Estimated by a model fitted to DFT

| Crystal | Theory | Remark | Work of separation W_sep [J/m^2] |
|---|---|---|---|
| film of FeSi(100) (P213) on ZnSe(110) (F-43m) | ML-estimated r2SCAN+rVV10 | - | 1.25 |
| NiAl(110) on Ti-ended Ti3AlC2(0001) (312 MAX structure) | ML-estimated r2SCAN+rVV10 | this method has passed no lab check, and failed one on pairs that react | 4.08 |
| film of IrGe(001) (Pnma) on BiVO4(010) (C2/c) | ML-estimated r2SCAN+rVV10 | this method failed a lab check: work of separation | 1.17 |
| I4/mcm CoSn2(101) on R-3c AlF3(11-20) | ML-estimated r2SCAN+rVV10 | this method failed a lab check: work of separation | 0.28 |
| NiAl(110) on LiGaO2(010) (β-NaFeO2 structure) | ML-estimated r2SCAN+rVV10 | this method failed a lab check: a work of adhesion's change between two substrates | 1.56 |
| P63/mmc Ru2B3(10-12) on I41/amd HfSiO4(110) | ML-estimated r2SCAN+rVV10 | this method failed a lab check: work of separation | 1.19 |
| film of Pd4S(100) (P-421c) on Sn(100) (I41/amd) | ML-estimated r2SCAN+rVV10 | - | 2.76 |
| film of SrTl(110) (Pm-3m) on Mg3Sb2(0001) (P-3m1) | ML-estimated r2SCAN+rVV10 | this method failed a lab check: work of separation | 1.12 |
| film of Ni2In3(10-10) (P-3m1) on HoHg(111) (Pm-3m) | ML-estimated r2SCAN+rVV10 | - | 2.79 |
| Li(110) on TiO2(101) (rutile structure) | ML-estimated r2SCAN+rVV10 | this method failed a lab check: a work of adhesion's change between two substrates | 2.07 |
| W-terminated CuAl2-structured W2B(001) with a Ca(111) overlayer | ML-estimated r2SCAN+rVV10 | this method has passed no lab check, and failed one on pairs that react | 2.44 |
| film of PdGa(110) (P213) on RuSi(110) (P213) | ML-estimated r2SCAN+rVV10 | this method failed a lab check: work of separation | 3.66 |
| P6/mmm FeSn(0001) on Pnma YAlO3(110) | ML-estimated r2SCAN+rVV10 | this method failed a lab check: work of separation | 0.89 |
| aluminium diboride-structured MgB2(10−11) with a Co(0001) overlayer | ML-estimated r2SCAN+rVV10 | this method has passed no lab check, and failed one on pairs that react | 3.96 |
| film of Cu3Sn(001) (Pmmn) on ScSe(100) (Fm-3m) | ML-estimated r2SCAN+rVV10 | - | 1.14 |
| C2/c PrNbO4(22-1) on R-3m RbLuS2(0001) | ML-estimated r2SCAN+rVV10 | - | 0.24 |
| In(101) on ZnWO4(010) (wolframite structure) | ML-estimated r2SCAN+rVV10 | this method failed a lab check: a work of adhesion's change between two substrates | 0.48 |
| film of Ca3Ti2O7(100) (Cmc21) on InF3(10-14) (R-3c) | ML-estimated r2SCAN+rVV10 | - | 1.69 |
| film of SrPd5(0001) (P6/mmm) on HfTe2(0001) (P-3m1) | ML-estimated r2SCAN+rVV10 | - | 1.38 |
| Pnma Sr2Ge(001) on P63mc AlN(10-10) | ML-estimated r2SCAN+rVV10 | - | 1.34 |
| B-type pentoxide-structured Nb2O5(111) with a Pb(111) overlayer | ML-estimated r2SCAN+rVV10 | this method failed a lab check: a work of adhesion's change between two substrates | 0.43 |
| film of CsS(101) (Immm) on Li2Se(110) (Fm-3m) | ML-estimated r2SCAN+rVV10 | - | 0.4 |
| film of La2SiO5(010) (P21/c) on ZrSe2(0001) (P-3m1) | ML-estimated r2SCAN+rVV10 | - | 0.38 |
| film of Ni3P(110) (I-4) on KYS2(10-14) (R-3m) | ML-estimated r2SCAN+rVV10 | this method failed a lab check: work of separation | 0.96 |